Surrogate-model predictions for real and hypothetical materials.

compound	space group	method	spectral reflectance R(λ) at 633 nm [%]
Pt9Hf2Mg	#123	ML-r2SCAN	57.5
MgInLa14	Amm2	ML-r2SCAN	71.4
Nb2LuYGe2	#99	ML-r2SCAN	49.7
InCo5	#1	ML-r2SCAN	62.8
V3ZnO	Cmcm	ML-r2SCAN	56.9
O23W6	Fm-3m	ML-r2SCAN	10.7
NbCo2YGe	#107	ML-r2SCAN	53.4
Ga26PaLa8Si18	#129	ML-r2SCAN	63.0